* ordered BaSn₀.₅Ge₀.₅ (P2₁/m, no. 11): ML-DFT-r2SCAN phonon free energy at 298 K -69 meV/atom
* O₆TiV₂ (Pbcn, no. 60): ML-r2SCAN+U mass per unit volume 4.54 g/cm³